# Estimates from a network trained on simulations for materials that may not exist

PbFe4Ga8Cr7V28 (C2/m, #12) | ML-r2SCAN, quasi-harmonic to first order | αV/3 at 300 K (r2SCAN) 9.6 ppm/°C
Al2PtBa (P1, #1) | ML-r2SCAN, quasi-harmonic to first order | αV/3 at 300 K (r2SCAN) 11.6 ppm/°C
RaBr2 (Fm-3m, #225) | ML-DFT (r2SCAN) | direction-averaged coefficient of linear thermal expansion (CLTE) at 300 K 21.6 ppm/°C
WSc3C (Pm-3m, #221) | ML-r2SCAN, quasi-harmonic to first order | αV/3 at 300 K (r2SCAN) 7.1 ppm/°C
GaTa3Y2 (P63/mmc, #194) | ML-r2SCAN, quasi-harmonic to first order | αV/3 at 300 K (r2SCAN) 8.0 ppm/°C
LaYCo2C2 (P42/mmc) | ML-r2SCAN, quasi-harmonic to first order | αV/3 at 300 K (r2SCAN) 5.8 ppm/°C
PdNiSe (P4/nmm, #129) | ML-r2SCAN, quasi-harmonic to first order | αV/3 at 300 K (r2SCAN) 15.9 ppm/°C
Sr5La5AgNi4O20 (P1) | ML-r2SCAN, quasi-harmonic to first order | αV/3 at 300 K (r2SCAN) 11.7 ppm/°C
Sn6InAu4Li (P-42m, #111) | ML-r2SCAN, quasi-harmonic to first order | αV/3 at 300 K (r2SCAN) 17.9 ppm/°C
Ga6V6La (Immm, #71) | ML-DFT (r2SCAN) | direction-averaged coefficient of linear thermal expansion (CLTE) at 300 K 11.8 ppm/°C
UWC2 (Pnma) | ML-r2SCAN, quasi-harmonic to first order | αV/3 at 300 K (r2SCAN) 5.1 ppm/°C
Co4InSn6 (I-42m) | ML-DFT (r2SCAN) | direction-averaged coefficient of linear thermal expansion (CLTE) at 300 K 13.1 ppm/°C
orthorhombic Bi2SiO5 (Cmc21, #36) | ML-DFT (r2SCAN) | direction-averaged coefficient of linear thermal expansion (CLTE) at 300 K 8.7 ppm/°C
Bi(NO3)(SeO3) (C2/c) | ML-DFT (r2SCAN) | direction-averaged coefficient of linear thermal expansion (CLTE) at 300 K 19.5 ppm/°C
Rh5ZrB2 (Immm, #71) | ML-r2SCAN, quasi-harmonic to first order | αV/3 at 300 K (r2SCAN) 8.0 ppm/°C
SnPF7 (P1, #1) | ML-DFT (r2SCAN) | direction-averaged coefficient of linear thermal expansion (CLTE) at 300 K 28.4 ppm/°C
CdAg2GeTe4 (I-42m, #121) | ML-r2SCAN+rVV10, quasi-harmonic to first order | αV/3 at 300 K (r2SCAN) 5.9 ppm/°C
Co2BSe (Pnma) | ML-r2SCAN, quasi-harmonic to first order | αV/3 at 300 K (r2SCAN) 12.9 ppm/°C
Rh2Lu (Fd-3m, #227) | ML-r2SCAN, quasi-harmonic to first order | αV/3 at 300 K (r2SCAN) 9.1 ppm/°C
RhGe7 (P-43m) | ML-DFT (r2SCAN) | direction-averaged coefficient of linear thermal expansion (CLTE) at 300 K 8.1 ppm/°C
NbCaN2 (R-3m, #166) | ML-r2SCAN, quasi-harmonic to first order | αV/3 at 300 K (r2SCAN) 10.3 ppm/°C
Co15Ge2Pt3Rh20 (R-3m, #166) | ML-r2SCAN, quasi-harmonic to first order | αV/3 at 300 K (r2SCAN) 10.3 ppm/°C
Sc6SiB12As9 (P-4m2, #115) | ML-r2SCAN, quasi-harmonic to first order | αV/3 at 300 K (r2SCAN) 8.0 ppm/°C
ZnRuNi2N (Pmma, #51) | ML-r2SCAN, quasi-harmonic to first order | αV/3 at 300 K (r2SCAN) 9.8 ppm/°C